Predictions of a model fitted to DFT for real and hypothetical materials:

Crystal & Space group & System & Method & Remark & Acceptor ionization energy (-/0) [eV] \\
\hline
B6 O18 Sr7 Zr1 & R$\bar{3}$ & Nb$_{Zr}$ & ML-r2SCAN with HSE06 band edges & further charges may be stable & 4.26 \\
magnesium orthosilicate & Imma & N$_{O}$ & ML-DFT-HSE06 & further charges may be stable & 2.91 \\
KBa2AlO4 & Pnma & N on O's site & ML-r2SCAN with HSE06 band edges & further charges may be stable & 2.61 \\
Ge1 Mn4 S8 & F222 & Mn$_{Ge}$ & ML-r2SCAN with HSE06 band edges & further charges may be stable & 0.92 \\
Ge3 O8 Sn1 & Immm & N$_{O}$ & ML-DFT-HSE06 & further charges may be stable & 2.19 \\
LaGa3N4 & Cm & interstitial N & ML-DFT-HSE06 & further charges may be stable & 1.70 \\
strontium zirconate & Cmcm & V$_{O}$ & ML-DD-RSH-CAM & further charges may be stable & 6.05 \\
aluminum tantalate & C2/m & Mg$_{Al}$ & ML-r2SCAN with HSE06 band edges & further charges may be stable & 1.17 \\
Al1 Rb1 Si1 Te4 & I222 & V$_{Te}$ & ML-DFT-HSE06 & further charges may be stable & 1.79 \\
Mg1 Se2 & Pa$\bar{3}$ & N$_{Se}$ & ML-DFT-HSE06 & further charges may be stable & 0.54 \\
Be1 Mg7 Te8 & R3m & Ir$_{Mg}$ & ML-r2SCAN+rVV10 with HSE06 band edges & further charges may be stable & 1.68 \\
Cd1 Mg1 Te2 & Cm & V$_{Cd}$ & ML-DFT-HSE06 & further charges may be stable & 0.76 \\